These calculated values have been blurred a little, so none is exact

| Formula | Space group | Case | Functional | Remark | Result |
|---|---|---|---|---|---|
| HfO2 | Pca21 | Mg on the Hf sublattice and Sr occupying one Hf site side by side | approximate HSE06 | the host may rearrange around Mg_Hf–Sr_Hf(0); the host may rearrange around Mg_Hf(0) | fixed-charge binding energy for Mg_Hf(0) + Sr_Hf(0) → Mg_Hf–Sr_Hf(0) 1.7 eV |
| quartz-type GeO2 | - | Si on the Ge sublattice next to a vacant O site | approximate HSE06 | - | energy lowering upon pairing, Si_Ge(0) + v_O(0) → Si_Ge–v_O(0) -1.74 eV |
| Hf0.5Zr0.5O2 in hafnia's polar orthorhombic form, with Hf and Zr in alternate (001) planes | - | La_Zr-Y_Hf pair | approximate HSE06 | the host may rearrange around La_Zr–Y_Hf(+1) | +1/0 level relative to the VBM 0.76 eV |
| α-Al2O3 | - | Cl substituting for O with substitutional N on the O site as its nearest neighbour | approximate HSE06 | - | transition level above valence band (+2/+1) 1.08 eV |
| bixbyite In2O3 | - | complex of Ga substituting for In and Si replacing an In atom | approximate HSE06 | - | (+2/+1) level measured from the valence band maximum 1.31 eV |
| alpha-quartz SiO2 | P3221 | substitutional B on the Si sublattice beside B replacing a Si atom | approximate HSE06 | the host may rearrange around B_Si–B_Si(0) | binding energy with the Fermi level at the valence band's top 1.59 eV |
| 4H-SiC | - | Al on Si's site next to O on C's site | approximate HSE06 | - | +1/0 ionization level above the VBM 1.7 eV |
| diamond-cubic Ge | Fd-3m | gallium on the germanium site paired with tin in place of one germanium atom | approximate HSE06 | - | binding energy (positive if they attract) (Fermi level at mid-gap) -0.27 eV |
| monoclinic ZrO2 | - | N on O's site next to a vacancy of O | approximate HSE06 | at or just beyond a band edge in HSE06 | energy of the -1/-2 transition above the valence band top 5.62 eV |
| β-Si3N4 | - | C on N's site next to Mg on Si's site | approximate HSE06 | C_N–Mg_Si can rearrange into a lower defect | complex binding energy, C_N(+1) + Mg_Si(0) + h⁺ → C_N–Mg_Si(+2) 1.44 eV |
| bixbyite Y2O3 | - | first-neighbour pair formed by the H interstitial and the Y monovacancy | approximate HSE06 | - | binding energy of the complex formed via v_Y(-3) + H_i(-1) → v_Y–H_i(-4) -0.73 eV |
| Si | - | Fe atom at an interstitial site carrying total charge +1, diamond-cubic, unpaired electrons: 3 | approximate r2SCAN | The lowest form's or the saddle's largest moves, in the smaller cell and then in HSE06, add up to over 0.8 Å, so HSE06's value is less sure | migration enthalpy (in all three dimensions) 0.28 eV |